Estimates, from a fitted model

# ML-estimated band gap [eV]; ML-estimated Debye temperature Θ_D [K]; ML-estimated dielectric constant; ML-estimated volume per atom [Å^3]
KNbSe1.8Ti0.2O7 = 3.68 315 22.8 15.4
NaSmO2 = 5.39 408 14.8 14.7
Cs2MoNb2O9 = 3.18 295 24.8 16.9
Nb2Ag0.97Cu0.03PS10 = 1.67 228 9.6 23
LaMoN3 = 1.08 432 39.7 12.9
Al0.93Mn0.07N = 5.02 862 9.9 10.7
In2FeS3.8Se0.2 = 1.39 257 13.4 22
Ba6Ca5Mo3Se4O28 = 3.70 306 11.2 16.0
GeO1.6S0.4 = 4.46 341 6.7 16.1
MnZnSO = 2.91 332 10.6 16.2
Tb0.8Er0.2N = 1.41 459 42.6 14.8
Mg0.1Co0.9Ta2O5.85N0.1 = 3.01 466 31.5 11.4
CuIn0.32Al0.68Te2 = 1.63 215 10.4 28
Ba10Lu6ReTe15H15 = 1.13 191 15.2 25
In2Sm(PO4)3 = 4.56 454 8.7 12.6
CdCuCO3F2 = 3.51 361 8.0 11.5